Estimates for ideal, clean interfaces

Q: What does ML-estimated r2SCAN+rVV10 give for cubic LaRu2(111) grown on β-TeO3(01-12) (remark: this method failed a lab check: work of separation)?
A: The ideal work of separation is 4.88 J/m².

Task: estimate the ML-estimated r2SCAN+rVV10 result for P6/mmm TiB2(0001) on P6/mmm VB2(10-11).
Answer: ideal work of separation 5.22 J/m²

Task: estimate the ML-estimated r2SCAN+rVV10 result for ruthenium(0001)/rhenium diboride-type rhenium diboride (10−10) (remark: this method has passed no lab check, and failed one on pairs that react).
Answer: ideal work of separation 5.26 J/m²

Task: estimate the ML-estimated r2SCAN+rVV10 result for fcc rhodium(111) grown on cubic Ca3SnO(100) (remark: this method failed a lab check: work of separation).
Answer: ideal work of separation 1.5 J/m²

Task: estimate the ML-estimated r2SCAN+rVV10 result for hexagonal hafnium diboride (10-11) grown on tetragonal Y2BiO2(101).
Answer: ideal work of separation 1.62 J/m²

Q: What does ML-estimated r2SCAN+rVV10 give for 413 MAX phase AlTi4N3(0001) grown on cubic V3Ge(100)?
A: The ideal work of separation is 4.5 J/m².

Q: What does ML-estimated r2SCAN+rVV10 give for cubic barium fluoride (110) grown on cubic copper(I) chloride (110)?
A: The ideal work of separation is 0.2 J/m².

Task: estimate the ML-estimated r2SCAN+rVV10 result for cubic rubidium selenide (111) grown on cubic potassium manganese fluoride (111).
Answer: ideal work of separation 0.9 J/m²

Q: What does ML-estimated r2SCAN+rVV10 give for silver(001)/zircon-type yttrium phosphate (100) (remark: this method failed a lab check: a work of adhesion's change between two substrates)?
A: The ideal work of separation is 0.68 J/m².

Task: estimate the ML-estimated r2SCAN+rVV10 result for R-3m Bi(0001) on P-3m1 La2O3(0001) (remark: this method failed a lab check: work of separation).
Answer: ideal work of separation 0.34 J/m²

Q: What does ML-estimated r2SCAN+rVV10 give for L12 NbIr3(110) grown on orthorhombic Ca3SiO(001) (remark: this method failed a lab check: work of separation)?
A: The ideal work of separation is 2.74 J/m².

Q: What does ML-estimated r2SCAN+rVV10 give for cubic lanthanum tristannide (100) grown on B2 YAg(100)?
A: The ideal work of separation is 2.65 J/m².

Task: estimate the ML-estimated r2SCAN+rVV10 result for fluorite-type PtIn2(110) grown on hexagonal vanadium aluminum carbide (10-10).
Answer: ideal work of separation 1.63 J/m²

Task: estimate the ML-estimated r2SCAN+rVV10 result for Fd-3m NdPt2(100) on F-43m BN(100) (remark: this method failed a lab check: work of separation).
Answer: ideal work of separation 3.04 J/m²

Task: estimate the ML-estimated r2SCAN+rVV10 result for P63mc ZnO(0001)A on Fd-3m Si(111).
Answer: ideal work of separation 2.75 J/m²

Task: estimate the ML-estimated r2SCAN+rVV10 result for P63/mmc V2AlC(0001) on P-4m2 Si3Ge(110) [diamond structure (100)] (remark: this method failed a lab check: work of separation).
Answer: ideal work of separation 3.93 J/m²